Approximate values: calculated results with some random noise added.

For a Σ17(410) grain boundary in Ir, second form, with S in hole 1 and N for its roomy atom, in a 2-fold cell, the segregation energy per defect at the approximate r2SCAN level of theory is -1.12 eV.
For the barrier height for holes going from Zn<sub>0.3125</sub>Cd<sub>0.5</sub>Mg<sub>0.1875</sub>Se to Zn<sub>0.125</sub>Mg<sub>0.875</sub>S<sub>0.125</sub>Se<sub>0.875</sub> for the Zn<sub>0.3125</sub>Cd<sub>0.5</sub>Mg<sub>0.1875</sub>Se/Zn<sub>0.125</sub>Mg<sub>0.875</sub>S<sub>0.125</sub>Se<sub>0.875</sub> heterojunction on a (001) InP substrate, the approximate HSE06 + SOC value is 0.5 eV.
Checked the approximate HSE06 barrier to migration in the [0 1 0] direction for Vac<sub>Al</sub>-mediated Ge<sub>Al</sub> diffusion in θ-Al<sub>2</sub>O<sub>3</sub> (2- charge state) and got about 3.37 eV.
In the case of Σ9(221) Cu with C_i at GB site 3, the segregation energy per defect from approximate r2SCAN is about -0.64 eV.
Modelling Sc dissolved in Rh at 450 K with approximate r2SCAN, one finds that the Gibbs energy of GB segregation is -0.50 eV.
The short answer is that the approximate HSE06 + SOC barrier height for holes going from Zn<sub>0.9375</sub>Mg<sub>0.0625</sub>Se to Ge for the Zn<sub>0.9375</sub>Mg<sub>0.0625</sub>Se/Ge heterojunction on a (110) Ge substrate is about -1.7 eV.
Question: For an aluminum–fluorine defect pair (Al<sub>Si</sub>–F<sub>O</sub>) in sinoite (N<sub>2</sub>OSi<sub>2</sub>), what is the lowest energy found at a separation of 3.34 Å relative to the nearest-neighbor pair (charge state 0) in approximate r2SCAN? Answer: about 0.68 eV.
For the interface segregation energy with respect to a bulk-like site in GaAs of a substitutional Cd impurity (Al or Ga site) at the Al<sub>0.5</sub>Ga<sub>0.5</sub>As/GaAs(001) interface (1.56×10¹⁴ per cm²), approximate HSE06 yields about 0.08 eV.
For largely disordered IrZr on amorphous ZrO2 with 4.5 O/nm² between them (remark: a learned potential made the glass), approximate r2SCAN gives the W<sub>sep</sub> (unrelaxed) as about 4.18 J/m2.
Within approximate HSE06, the charge-state transition level (+/2+) referenced to the VBM for Ti on Hf's site next to a vacancy of Hf in HfSiO4 (I41/amd) (remark: the host may rearrange around Ti_Hf–v_Hf(+2); the host may rearrange around Ti_Hf–v_Hf(+1)) comes to about 0.82 eV.
The approximate HSE06 charge-state transition level (2+/3+) under the CBM for a silicon–tantalum defect pair (Si<sub>Hf</sub>–Ta<sub>Hf</sub>) in ferroelectric orthorhombic HfO<sub>2</sub> (remark: the host may rearrange around Si_Hf–Ta_Hf(+3)) is about 6.05 eV.
Applied to Vac<sub>Zn</sub>-mediated Ca<sub>Zn</sub> diffusion in wurtzite OZn (2- charge state), approximate HSE06 gives the E<sub>m</sub> in the (0 0 1) plane as about 1.0 eV.
If you need the separation work for a Ni<sub>2</sub>Si(100)/Al<sub>4</sub>C<sub>3</sub>(0001) junction (remark: this method failed a lab check: work of separation), approximate r2SCAN+rVV10 gives 2.44 J/m2.
The table lists the approximate r2SCAN upper bound on the 3D migration barrier for Vac<sub>Ta</sub>-mediated Ti<sub>Ta</sub> diffusion in WC-type NTa as about 4.58 eV.
Applied to interstitial germanium (Ge<sub>i</sub>) diffusion in rhombohedral LiO<sub>3</sub>Ta (4+ charge state), approximate r2SCAN gives the energy barrier for three-dimensional migration as about 3.50 eV.
For interstitial antimony (Sb<sub>i</sub>) diffusion in orthorhombic N<sub>2</sub>OSi<sub>2</sub> (1- charge state), we find the approximate r2SCAN barrier to migration in the [0 0 1] direction to be 0.3 eV.
The charge-state transition level (0/+) under the CBM that approximate HSE06 assigns to a phosphorus–scandium defect pair (P<sub>Si</sub>–Sc<sub>Si</sub>) in 4H-CSi is about 2.44 eV.
What does approximate r2SCAN give for the solute energy relative to the main interface site (Si site, second atomic layer on the Si side) of As in place of Ge or Si at the interface of Si0.5Ge0.5 on Si(110) (1.19×10¹⁴ per cm²) (remark: the alloy is an ordered stand-in)? about -0.02 eV.
